an Ac$_{4}$LiO$_{8}$Pt(0 1 0) slab [Cmmm] (from the bulk band edges) was studied in ML-HSE06, where its ionization energy equals 4.6 eV.

Within ML-r²SCAN, Sr2BiNbO6 [C2/m] is found to have a mean electron mass of 0.7 m_e.

the BaTiO$_{3}$/Ba$_{0.5}$Pb$_{0.5}$Sn$_{0.25}$Ti$_{0.75}$O$_{3}$ heterojunction, strained to NaTaO$_{3}$ (001) was studied in an ML model of a dielectric-dependent hybrid+SOC (remark: this method failed a lab check), where its hole barrier from the first layer into the second equals -0.5 eV.

Within ML-r²SCAN, Se solute in Ru at 900 K is found to have a free energy of segregation to grain boundaries of -1.2 eV.